Estimates, from a fitted model

# ML-estimated a lattice parameter [Å]
I4/mcm V4SiSb2: 9.75
I4/mmm GdPd2Fe10: 7.98
Fm-3m Zn7Sb8Co9: 5.799
R-3m RbDySe2: 4.207
F-43m HfCu4.23Ag0.77: 7.19
P4/nmm BaSrPF: 4.589
R-3m Cs2AgFeF6: 7.70
P2_13 Co2H7S3NO13: 8.64
Fd-3m CsTaTeSe6: 10.72
R-3 ZnVHO4: 9.74
Fm-3m Sc0.1Y0.9N: 5.280
P63/mmc Na6BiGa: 6.54
I4mm NiSn3Se: 4.574
R-3 Sr2B2NiTe2O12: 5.969
P4/nmm LaIS: 4.825
P6_3/mcm Eu10Ge3Pt7: 7.47